Estimated by a model fitted to DFT

formula, symmetry, case, functional, remark, result
bulk 2H-WS2, -, nearest-neighbor pair of Ti on the W site and a Ti atom occupying a W site, ML-HSE06, -, "binding energy, neutral complex from neutral partners 0.08 eV"
cubic diamond (C), -, substitutional As atom complexed with a substitutional vanadium atom, surrogate HSE06, -, complex binding energy for (As_C–vanadium_C)^+1 formed from As_C^+1 + vanadium_C^0 (> 0 is attractive) -0.33 eV
α-quartz SiO2, -, Ca on the Si site next to P at a Si site, estimated HSE06, shallow levels aren't counted, +1/0 level below the conduction band minimum 6.24 eV
Si2N2O, Cmc21, Se on O's site next to a vacancy of Si, ML-predicted HSE06, shallow levels aren't counted, distance of the -1/-2 level below the conduction band 3.24 eV
zinc-blende GaAs, -, Al in place of one Ga atom next to a V_As vacancy, ML-estimated HSE06, shallow levels aren't counted, ε(+1/-1) above the valence band maximum 0.83 eV
wurtzite GaN, -, F_i-Li_i complex, ML-HSE06, -, binding energy at E_F = the conduction band's bottom 0.91 eV
"zircon, ZrSiO4", -, Sn substituting for Si with P on the Si sublattice as its nearest neighbour, estimated HSE06, -, energy released by the reaction P_Si(-1) + Sn_Si(0) → P_Si–Sn_Si(-1) 0.57 eV
baddeleyite (ZrO2), -, nearest-neighbour pair of substitutional Nb on the Zr site and a single Be atom replacing Zr, ML-predicted HSE06, -, E_B (neutral) 2.77 eV
monoclinic HfO2, -, Li_Hf-Lu_Hf pair, surrogate HSE06, shallow levels aren't counted, -1/-2 transition level relative to the CBM (downward) 4.27 eV
zircon-type HfSiO4, -, substitutional In on the Si site next to As on the Si sublattice, ML-HSE06, -, energy gain upon As_Si(-3) + In_Si(-1) → As_Si–In_Si(-4) -0.69 eV
fcc Ag, -, Au_Ag with a neighbouring V_Ag, ML-estimated r2SCAN, -, activation energy for migration 0.74 eV
zinc-blende ZnSe, -, Li on Zn's site next to Mn on Zn's site, estimated HSE06, -, binding energy (positive if they attract) (Fermi level at the conduction band's bottom) -0.4 eV
β-Ga2O3, -, complex of Re in place of one Ga atom and Ti substituting for Ga, estimated HSE06, -, defect-pair binding energy for Re_Ga(+1) + Ti_Ga(0) → Re_Ga–Ti_Ga(+1) 0.12 eV
MgO, Fm-3m, V_O defect and Fe at a site normally held by Mg side by side, estimated HSE06, -, binding energy of the 0 complex 0.58 eV
Si-I, -, complex of gold substituting for silicon and a copper interstitial, estimated HSE06, -, pair binding energy at total charge +1 0.5 eV
SiC, P63mc, "Mn interstitial, q = +3, 4H", ML-r2SCAN, -, hopping barrier for long-range diffusion 2.9 eV
rutile GeO2, -, interstitial Fe atoms [0], ML-predicted r2SCAN, -, migration enthalpy 0.42 eV
"In0.5Ga0.5As, with In and Ga in alternate (001) planes (the real alloy is mostly random)", -, Mo substituting for Ga as a nearest neighbour of one O atom in place of a host As atom, surrogate HSE06, -, binding energy (positive if they attract) (Mo_Ga(0) + O_As(+1) → Mo_Ga–O_As(+1)) 0.37 eV
corundum (Al2O3), -, interstitial Mn atom next to an interstitial vanadium atom, estimated hybrid DFT (HSE06), shallow levels aren't counted, (+3/+4) defect level above the top of the valence band 2.65 eV
cuprite (Cu2O), -, first-neighbour pair formed by the F interstitial and Ga on the Cu sublattice, surrogate HSE06, -, pair binding energy for a Fermi level at mid-gap 0.78 eV
2H-MoS2, -, first-neighbour pair formed by the S vacancy and La on the Mo sublattice, surrogate HSE06, -, "energy lowering upon pairing, La_Mo(-1) + v_S(-1) → La_Mo–v_S(-2) 0.27 eV"
"SiGe, ordered as zinc blende (the real alloy is random)", -, Sb on Si's site next to interstitial F, ML-predicted HSE06, -, binding energy (positive if they attract) (Fermi level at the valence band's top) -0.32 eV
orthorhombic NiSi, -, In_Si + V_Si complex, ML-estimated r2SCAN, -, long-range migration barrier 1.89 eV
germanium, -, single N atom replacing Ge immediately neighbouring interstitial N, ML-predicted HSE06, -, stabilization energy of the pair in N_Ge(0) + N_i(0) → N_Ge–N_i(0) 2.08 eV